Crystal; Symmetry; Case; Theory; Remark; Result
rhombohedral Ca2PI (0001) on a cubic SiGe (110) substrate; -; -; ML-r²SCAN+rVV10; this method failed a lab check; ideal work of separation (W_sep) 0.29 J/m2
Ta3Al13V9Co3 intermetallic; #63; -; ML-r2SCAN; -; bulk modulus B0 151 GPa
potassium telluride (K2Te3); #62; -; ML-r²SCAN+rVV10; -; mean κ_lat at 300 K with no phonon–isotope scattering (r2SCAN phonon BTE) 0.53 W/m·K
Mn2HfSe4; Pbam; -; ML-r²SCAN+rVV10; -; me* 0.66 m₀
hafnium nitride (Hf3N); #167; (10-10) facet; ML-r2SCAN; -; surface energy 2.32 J/m2
lithium actinium germanide (LiAc2Ge3); #69; (113) facet; ML-RPBE; -; E_ads(N) from RPBE -0.57 eV
C6 O12 Te1 Zn4; #217; -; ML-r2SCAN; -; static k value 6.40
erbium platinum lead carbide (Er10Pt2Pb2C3); #6; -; ML-r2SCAN; 4f levels left out; predicted band-gap energy 0.00 eV